Machine-learning estimates for materials that may not exist (not calculations):

Ba2CaAl2P4 (C2/m), vanadium-for-aluminum substitution
functional: ML-r²SCAN+rVV10 with HSE06 band edges
remark: further charges may be stable
transition level above valence band (+1/0): 0.3 eV